Estimated by a model fitted to DFT

ML-estimated HSE06 gives Zn substituting for Al beside a Ni_Al substitution in alpha-Al2O3 a complex binding energy, Ni_Al(+1) + Zn_Al(+1) → Ni_Al–Zn_Al(+2) of 0.03 eV. surrogate HSE06 predicts that Y on Zn's site next to interstitial Li in wurtzite ZnO has a binding energy (positive if they attract) (Y_Zn(+1) + Li_i(+1) → Y_Zn–Li_i(+2)) of -0.39 eV. ML-predicted HSE06 predicts that the W_Hf-V_O pair in polar orthorhombic HfO2 (Pca21) has a defect-pair binding energy for W_Hf(0) + v_O(+2) → W_Hf–v_O(+2) of 0.45 eV. surrogate HSE06 gives As on the C sublattice paired with the Mn_Si substitutional defect at nearest-neighbour distance in 4H-SiC a binding energy of the +2 complex of 0.15 eV. ML-predicted HSE06 gives the Ca_Ga substitutional defect in the first coordination shell of the Sn-on-Ga substitution in monoclinic Ga2O3 a fixed-charge binding energy (q = 0) of 0.42 eV. ML-estimated HSE06 hybrid DFT predicts that vanadium in an interstitial position neighboring sulfur replacing nitrogen in wurtzite GaN has an E_b (positive = bound) for (S_N–vanadium_i)• from S_N• + vanadium_i× of 0.13 eV. ML-estimated HSE06 gives a nearest-neighbor pair of Y in place of one Hf atom and substitutional As on the Zr sublattice in Hf0.5Zr0.5O2 in hafnia's polar orthorhombic form, with Hf and Zr in alternate (001) planes a binding energy (positive if they attract) (As_Zr(-1) + Y_Hf(-1) → As_Zr–Y_Hf(-2)) of 0.05 eV. ML-HSE06 gives C on Mg's site next to I on O's site in MgO (Fm-3m) a binding energy, neutral complex from neutral partners of 3.58 eV. surrogate HSE06 predicts that substitutional magnesium on the aluminum sublattice beside carbon substituting for aluminum in wurtzite AlN (P63mc) has an energy lowering upon pairing, C_Al(+1) + Mg_Al(0) → C_Al–Mg_Al(+1) of 1.04 eV. ML-HSE06 gives a single Ca atom replacing Ge immediately neighbouring the Ca_Ge substitutional defect in rutile GeO2 a binding energy (positive if they attract) (Fermi level at mid-gap) of -0.55 eV. ML-predicted HSE06 predicts that Hf at a site normally held by Si directly beside Sb at a site normally held by Si in alpha-quartz SiO2 (P3221) has a binding energy (positive if they attract) (Fermi level at the conduction band's bottom) of 0.53 eV. surrogate HSE06 gives the Be_Zr-H_i pair in monoclinic ZrO2 (P21/c) a fixed-charge binding energy for Be_Zr(-2) + H_i(+1) → Be_Zr–H_i(-1) of 1.4 eV.